Task: estimate the ML-DFT (LDA) result for an ordered LaSe0.25S0.75(01-18) slab (R-3m, No. 166).
Answer: E_surf 0.77 J/m²

Q: What does ML-DFT-r2SCAN give for C5H5N9O6 (C2)?
A: The predicted VBM–CBM gap is 2.62 eV.

Q: What does ML-r2SCAN+rVV10 give for amorphous Y77Ta23 oxide (remark: a learned potential made the glass)?
A: The formation energy per atom is -3.68 eV/atom.

Q: What does ML-DFT-HSE06 give for Ca2La2Al9Fe5Pt2 (P-6m2, No. 187)?
A: The predicted VBM–CBM gap is 0.00 eV.

Q: What does ML-DFT-r2SCAN give for Ag5Au4Ru4 (Immm, No. 71)?
A: The predicted VBM–CBM gap is 0.00 eV.

Q: What does ML-r2SCAN+rVV10 with HSE06 band edges give for Li at the Cd position (Li_Cd) in ordered Zn0.25Cd0.75Se (P-43m, No. 215) (in the growth limit that most favours this defect) (remark: further charges may be stable)?
A: The formation energy (EF = Eg/2) is 0.29 eV.

Task: estimate the ML-DFT-r2SCAN result for Zr solute in hcp Co at 800 K.
Answer: ΔG_seg at grain boundaries -0.88 eV

Task: estimate the ML-r2SCAN with HSE06 band edges result for the VPd2/BAs (001) interface (remark: this method failed a lab check).
Answer: electron barrier height 1.36 eV

Task: estimate the ML-DFT-r2SCAN result for the interface between crystalline Hf3TaC4 and a-SiO2 (remark: a learned potential made the glass).
Answer: unrelaxed work of separation 1.03 J/m²

Task: estimate the ML model of a dielectric-dependent hybrid + SOC result for the interface of LaGaO3 with AgTaO3 on SrHfO3(001) (remark: this method failed a lab check).
Answer: valence-band offset (LaGaO3 minus AgTaO3) -0.53 eV

Q: What does ML-DFT-r2SCAN give for LaYNi2Si4 (Amm2, No. 38)?
A: The predicted VBM–CBM gap is 0.00 eV.

Q: What does ML-r2SCAN+rVV10 with HSE06 band edges give for P6/mmm FeSn(0001) on Fd-3m C(100), fit 2 (remark: this method failed a lab check)?
A: The electron barrier height is 4.28 eV.